Machine-learning estimates, not calculations

| formula | method | work of interfacial separation [J/m^2] |
|---|---|---|
| Fm-3m HfB12(100) on P63/mmc Mg(10-10) | surrogate r2SCAN+rVV10 | 2.74 |